Surrogate-model predictions

Task: estimate the estimated r²SCAN+rVV10 result for monoclinic NbSe3(10-1) on a cubic PdCu3(110) substrate.
Answer: work of separation per unit area 1.3 J/m^2

Q: What does estimated r²SCAN+rVV10 give for Pm-3m YZn(100) on P4/mbm Nb3B2(111)?
A: The work of separation per unit area is 3.5 J/m^2.

Task: estimate the estimated r²SCAN+rVV10 result for orthorhombic Pd2B(010) on a cubic Li2Te(111) substrate (remark: this method failed a lab check: work of separation).
Answer: work of separation per unit area 1.1 J/m^2

Task: estimate the estimated r²SCAN+rVV10 result for hexagonal Co(10-10) on an orthorhombic SrGd2O4(100) substrate (remark: this method failed a lab check: work of separation).
Answer: work of separation per unit area 1.2 J/m^2